Learned estimates of DFT results for possibly hypothetical materials:

SiAlON glass (29.9 at.% Si, 4.9 at.% Al, 61.3 at.% O and 3.9 at.% N) by ML-r2SCAN (remark: a learned potential made the glass) => static dielectric constant 4.35
aluminum germanium zirconium oxide glass (Ge/(Al+Ge+Zr) = 0.3, Zr/(Al+Ge+Zr) = 0.23) by ML-r2SCAN (remark: a learned potential made the glass) => static dielectric constant 11.3
hafnium boron oxide glass (Hf<sub>0.91</sub>B<sub>0.09</sub>O<sub>1.955</sub>) by ML-r2SCAN (remark: a learned potential made the glass) => static dielectric constant 18.0
amorphous Hf80Sr11Si9 oxynitride with 6% N by ML-r2SCAN (remark: a learned potential made the glass) => static dielectric constant 17.0
Al-N-H glass (11 at.% N and 4 at.% H, balance Al, ρ = 2.334 g/cm³) by ML-r2SCAN (remark: a learned potential made the glass) => static dielectric constant 15.5
amorphous In11As9Te39Se41 by ML-r2SCAN (remark: a learned potential made the glass) => static dielectric constant 24.7
barium hafnium titanium oxide glass (Hf/(Ba+Hf+Ti) = 0.41, Ti/(Ba+Hf+Ti) = 0.05) by ML-r2SCAN (remark: a learned potential made the glass) => static dielectric constant 15.2
Se-Si-Te glass (30 at.% Si and 5 at.% Te, balance Se) by ML-r2SCAN (remark: a learned potential made the glass) => static dielectric constant 6.07